crystal; space group; method; ρ0 × λ [×10⁻¹⁶ Ω m²]
tetragonal Au3Ni; #129; ML-r2SCAN meta-GGA; 11.8
orthorhombic CdCu7PSc3; #47; ML-r2SCAN meta-GGA; 16.1
tetragonal HfIr2Ni; #123; ML-r2SCAN meta-GGA; 9.8
tetragonal Ga4VZr5; #123; ML-r2SCAN meta-GGA; 27.6
cubic AsFe2NiPd2; #198; ML-r2SCAN meta-GGA; 21.6
cubic Au7RaTi2; #221; ML-r2SCAN meta-GGA; 23.4
orthorhombic Al6AuMg5; #71; ML-r2SCAN meta-GGA; 9.5
rhombohedral CoPdTe6; #148; ML-r2SCAN meta-GGA; 19.3